Machine-learning estimates, not calculations

a cubic LaPb3(100)/orthorhombic Ba2ZnSb2(010) stack was studied in ML-predicted r2SCAN+rVV10 (remark: this method failed a lab check: work of separation), where its work of separation (WoS) equals 0.98 J m-2.

Within ML-predicted r2SCAN+rVV10, P63/m Nb3Se4(10-10) on Fm-3m NdN(100) (remark: this method failed a lab check: work of separation) is found to have a work of separation (WoS) of 1.18 J m-2.

a fcc Ag(100)/marcasite-type CuSe2(101) stack was studied in ML-predicted r2SCAN+rVV10, where its work of separation (WoS) equals 1.29 J m-2.

an orthorhombic RuB2(100)/bcc Nb(110) stack was studied in ML-predicted r2SCAN+rVV10, where its work of separation (WoS) equals 5.01 J m-2.